Estimates for ideal, clean interfaces

I-4 Zr<sub>3</sub>Te(110) grown on P2/c YTaO<sub>4</sub>(001) / ML-estimated r2SCAN+rVV10 (remark: this method failed a lab check: work of separation) / ideal work of separation 2.28 J m-2
Fm-3m TmN(100) grown on Fm-3m PbS(100) / ML-estimated r2SCAN+rVV10 / ideal work of separation 0.67 J m-2
Pm-3m TbZn(110) grown on Fd-3m YRh<sub>2</sub>(110) / ML-estimated r2SCAN+rVV10 / ideal work of separation 3.32 J m-2
Fm-3m LaS(100) grown on P6<sub>3</sub>mc InN(10-10) / ML-estimated r2SCAN+rVV10 (remark: this method failed a lab check: work of separation) / ideal work of separation 1.66 J m-2
Im-3m Ta(110) grown on Pmn2<sub>1</sub> Cu<sub>2</sub>HgSiSe<sub>4</sub>(110) / ML-estimated r2SCAN+rVV10 (remark: this method failed a lab check: work of separation) / ideal work of separation 2.55 J m-2
R-3m B13C2(0001) on R-3m Sr3P2O8(0001) / ML-estimated r2SCAN+rVV10 (remark: this method failed a lab check: work of separation) / ideal work of separation 1.13 J m-2
I4/mcm Hf2Si(101) on P6/mmm CoSn(10-10) / ML-estimated r2SCAN+rVV10 / ideal work of separation 3.38 J m-2
C2/m CuAl(11-2) on Pm-3m LaPb3(110) / ML-estimated r2SCAN+rVV10 / ideal work of separation 1.77 J m-2